Calculated results with some random noise added

With approximate HSE06, we obtain for a substitutional boron impurity at the silicon site paired with a silicon monovacancy in 3C-carborundum (remark: B_Si–v_Si can rearrange into a lower defect; v_Si can rearrange into a lower defect) a pair binding energy for B(Si) (q = -1) + V(Si) (q = -1) -> (B(Si)–V(Si)) (q = -2) (energy cost of separating the pair) of -0.39 eV. Calculations on an oxygen monovacancy paired with a hydrogen interstitial defect in theta-aluminum(III) oxide with approximate HSE06 yield a pair binding energy for V(O) (q = +2) + Hᵢ (q = +1) -> (V(O)–Hᵢ) (q = +3) (energy cost of separating the pair) of -0.73 eV. With approximate HSE06, we obtain for a substitutional boron impurity at the silicon site paired with a substitutional carbon impurity at the oxygen site in quartz (silicon(IV) oxide) (P3₂21) a pair binding energy for B(Si) (q = -1) + C(O) (q = 0) -> (B(Si)–C(O)) (q = -1) (energy cost of separating the pair) of 0.5 eV. Calculations on a substitutional manganese impurity at the gallium site paired with a nitrogen monovacancy in gallium mononitride with approximate HSE06 yield a pair binding energy for Mn(Ga) (q = +2) + V(N) (q = +1) -> (Mn(Ga)–V(N)) (q = +3) (energy cost of separating the pair) of 0.19 eV. Calculations on a substitutional tungsten impurity at the indium site paired with an indium monovacancy in indium gallium zinc oxide (P2/m) (an ordered alloy) with approximate HSE06 (remark: W_In(+3) may not be converged) yield a pair binding energy for W(In) (q = +3) + V(In) (q = -2) -> (W(In)–V(In)) (q = +1) (energy cost of separating the pair) of 3.09 eV. With approximate HSE06, we obtain for S on O's site next to interstitial Ga in β-Ga2O3 (C2/m) a pair binding energy for neutral defects (energy cost of separating the pair) of -0.06 eV. Calculations on a substitutional indium impurity at the hafnium site paired with a substitutional tantalum impurity at the hafnium site in monoclinic hafnium(IV) oxide (P2₁/c) with approximate HSE06 yield a pair binding energy for neutral defects (energy cost of separating the pair) of 4.44 eV. With approximate HSE06, we obtain for a substitutional chlorine impurity at the sulfur site paired with a zinc monovacancy in sphalerite (zinc monosulfide) (remark: the host may rearrange around Cl_S–v_Zn(+1)) a pair binding energy for Cl(S) (q = +1) + V(Zn) (q = 0) -> (Cl(S)–V(Zn)) (q = +1) (energy cost of separating the pair) of 0.56 eV. With approximate HSE06, we obtain for Si on Zr's site next to Sr on Zr's site in monoclinic ZrO2 (P21/c) (remark: the host may rearrange around Si_Zr–Sr_Zr(0); the host may rearrange around Sr_Zr(0)) a pair binding energy for neutral defects (energy cost of separating the pair) of 1.3 eV. With approximate HSE06, we obtain for a substitutional carbon impurity at the nitrogen site paired with an aluminum monovacancy in aluminium nitride (remark: C_N–v_Al can rearrange into a lower defect; v_Al can rearrange into a lower defect) a pair binding energy for C(N) (q = -1) + V(Al) (q = -1) -> (C(N)–V(Al)) (q = -2) (energy cost of separating the pair) of 0.98 eV. Calculations on a magnesium-vacancy complex in cubic diamond (carbon) with approximate HSE06 yield a pair binding energy for Mg(C) (q = 0) + V(C) (q = 0) -> (Mg(C)–V(C)) (q = 0) (energy cost of separating the pair) of 8.86 eV. With approximate HSE06, we obtain for a substitutional silicon impurity at the indium site paired with an oxygen monovacancy in bixbyite diindium trioxide (Ia3̄) a pair binding energy for Si(In) (q = +1) + V(O) (q = +2) -> (Si(In)–V(O)) (q = +3) (energy cost of separating the pair) of 0.51 eV. Calculations on Al on Zr's site next to N on O's site in HfZrO4 (Pc) (an ordered alloy) with approximate HSE06 yield a pair binding energy for Al(Zr) (q = -1) + N(O) (q = +4) -> (Al(Zr)–N(O)) (q = +3) (energy cost of separating the pair) of 3.25 eV. Calculations on a substitutional carbon impurity at the nitrogen site paired with a nitrogen monovacancy in beta-trisilicon tetranitride with approximate HSE06 yield a pair binding energy for C(N) (q = -1) + V(N) (q = +1) -> (C(N)–V(N)) (q = 0) (energy cost of separating the pair) of 1.78 eV. With approximate HSE06, we obtain for a substitutional aluminum impurity at the lanthanum site paired with a substitutional yttrium impurity at the lanthanum site in hexagonal lanthanum sesquioxide (P3̄m1) a pair binding energy for Al(La) (q = 0) + Y(La) (q = 0) -> (Al(La)–Y(La)) (q = 0) (energy cost of separating the pair) of 0.22 eV. With approximate HSE06, we obtain for Ta on Mo's site next to a vacancy of Mo in 2H-MoS2 (P63/mmc) a pair binding energy for Fermi energy at the valence band edge (energy cost of separating the pair) of 0.47 eV. With approximate HSE06, we obtain for a silicon monovacancy paired with a hydrogen interstitial defect in hafnon (hafnium(IV) silicate) (remark: the host may rearrange around v_Si–H_i(+1); v_Si(+2) can rearrange into a lower defect; the host may rearrange around v_Si(+2); v_Si can rearrange into a lower defect) a pair binding energy for Fermi energy at the valence band edge (energy cost of separating the pair) of 1.84 eV. With approximate HSE06, we obtain for interstitial C next to interstitial F in diamond cubic Si (Fd-3m) a pair binding energy for Fermi energy at the valence band edge (energy cost of separating the pair) of 0.64 eV. With approximate HSE06, we obtain for a substitutional fluorine impurity at the oxygen site paired with a substitutional antimony impurity at the germanium site in rutile germanium(IV) oxide (P4₂/mnm) a pair binding energy for F(O) (q = +1) + Sb(Ge) (q = +1) + 2 e⁻ -> (F(O)–Sb(Ge)) (q = 0) (energy cost of separating the pair) of 0.23 eV. With approximate HSE06, we obtain for Ag on Cd's site next to In on Cd's site in zinc-blende CdTe (F-43m) a pair binding energy for Fermi energy at mid-gap (energy cost of separating the pair) of 0.09 eV.